| Compound | Symmetry | Case | Functional | Remark | Result |
|---|---|---|---|---|---|
| strontium yttrium tin nitride Sr2YSnN3 | Pnma | - | ML-r2SCAN meta-GGA | - | estimated E_gap 1.22 eV |
| calcium zirconium vanadium oxide CaZrV2O8 | I-4m2 | point defect La_Ca | ML-HSE06 hybrid DFT | further charges may be stable | (+1/0) CTL above the VBM 3.49 eV |
| ZrNb2ON4 | Cmc21 | Nb vacancy (V_Nb) diffusion, ion charge: 2, path: the easiest | ML-r2SCAN on a learned potential's paths | - | diffusion barrier 2.42 eV |
| tetragonal TaAs(001) contact to monoclinic Lu2SiO5(11-1) | - | - | ML-r2SCAN+rVV10 with HSE06 band edges | this method failed a lab check | n-type barrier height 1.67 eV |
| Pd5Pb3 intermetallic | Pmma | (100) surface plane | ML-r2SCAN meta-GGA | - | surface energy per unit area 0.83 J m-2 |
| YHg5 intermetallic | P6322 | neutral point defect V_Y, Y-rich | ML-r2SCAN meta-GGA | - | energy of formation 2.30 eV |
| Al0.0625Ga0.9375As0.9375Sb0.0625/In0.125Ga0.875As on GaAs(001) | - | - | ML-HSE06+SOC | this method failed a lab check | ΔEc (In0.125Ga0.875As relative to Al0.0625Ga0.9375As0.9375Sb0.0625) -0.15 eV |
| tetragonal InGaAs2(112) [zincblende (110)]/rhombohedral YOF(0001) interface | - | - | ML-r2SCAN+rVV10 with HSE06 band edges | - | ΔEv (InGaAs2 relative to YOF) 3.27 eV |